Estimates for ideal, clean interfaces

the TaMoN (001)/ScAuSn (100) interface was studied in surrogate r²SCAN+rVV10 (remark: this method failed a lab check: work of separation), where its W_sep equals 1.2 J m-2.
Bi(0001) on CaMoO4(112) (scheelite structure) was studied in surrogate r²SCAN+rVV10 (remark: this method failed a lab check: a work of adhesion's change between two substrates), where its W_sep equals 0.32 J m-2.
Within surrogate r²SCAN+rVV10, the tantalum nitride (10-11) (P-62m)/yttrium dodecaboride (110) interface is found to have a W_sep of 3.64 J m-2.
the YIr2 (110)/platinum (110) interface was studied in surrogate r²SCAN+rVV10, where its W_sep equals 4.44 J m-2.
Within surrogate r²SCAN+rVV10, the BaAgSb (0001)/BaMg2Sb2 (0001) interface is found to have a W_sep of 0.95 J m-2.
Within surrogate r²SCAN+rVV10, the gold (100)/lanthanum hexaboride (111) interface is found to have a W_sep of 1.9 J m-2.
the HoTl (110)/ScPdSb (110) interface was studied in surrogate r²SCAN+rVV10 (remark: this method failed a lab check: work of separation), where its W_sep equals 2.1 J m-2.
R-3m KHoS2(0001) on P4/nmm BiOI(001) was studied in surrogate r²SCAN+rVV10, where its W_sep equals 0.24 J m-2.
Within surrogate r²SCAN+rVV10, the aluminum (100)/FeNi3 (100) interface is found to have a W_sep of 4.63 J m-2.
tantalum (110)/C49-type titanium disilicide (001) was studied in surrogate r²SCAN+rVV10 (remark: this method has passed no lab check, and failed one on pairs that react), where its W_sep equals 4.55 J m-2.
Within surrogate r²SCAN+rVV10, Pm-3m VTc(100) on Fm-3m KF(100) (remark: this method failed a lab check: work of separation) is found to have a W_sep of 0.48 J m-2.
the molybdenum phosphide (0001)/gallium (001) interface was studied in surrogate r²SCAN+rVV10, where its W_sep equals 4.01 J m-2.
I4/mmm Pt2Si(100) on Pmn21 AgCd2GaS4(100) was studied in surrogate r²SCAN+rVV10 (remark: this method failed a lab check: work of separation), where its W_sep equals 1.26 J m-2.
the ZrRh3 (100)/aluminum (111) interface was studied in surrogate r²SCAN+rVV10, where its W_sep equals 5.36 J m-2.
the trigonal germanium dioxide (10-11)/Sc4C3 (110) interface was studied in surrogate r²SCAN+rVV10, where its W_sep equals 3.58 J m-2.
Within surrogate r²SCAN+rVV10, the dititanium carbide (111)/calcium iodide (0001) interface (remark: this method failed a lab check: work of separation) is found to have a W_sep of 0.39 J m-2.
Within surrogate r²SCAN+rVV10, the scandium antimonide (100)/technetium (0001) interface is found to have a W_sep of 2.57 J m-2.
the Nb6C5 (110)/TiIr3 (100) interface was studied in surrogate r²SCAN+rVV10, where its W_sep equals 4.52 J m-2.
Within surrogate r²SCAN+rVV10, Imm2 Cu2GeTe3(010) on Fm-3m Rb2Te(110) (remark: this method failed a lab check: work of separation) is found to have a W_sep of 0.45 J m-2.
Within surrogate r²SCAN+rVV10, the VIr3 (100)/CZTS (001) interface (remark: this method failed a lab check: work of separation) is found to have a W_sep of 2.71 J m-2.
Within surrogate r²SCAN+rVV10, the zirconium nitride (100)/praseodymium oxytelluride (103) interface (remark: this method failed a lab check: work of separation) is found to have a W_sep of 1.27 J m-2.
the Mo3B2 (110)/niobium triselenide (001) interface was studied in surrogate r²SCAN+rVV10, where its W_sep equals 3.04 J m-2.
Within surrogate r²SCAN+rVV10, Fm-3m Cu(110) on Cmcm TaB(010) is found to have a W_sep of 4.25 J m-2.
Within surrogate r²SCAN+rVV10, the titanium disilicide (010) (Cmcm)/cubic germanium telluride (110) interface (remark: this method failed a lab check: work of separation) is found to have a W_sep of 1.8 J m-2.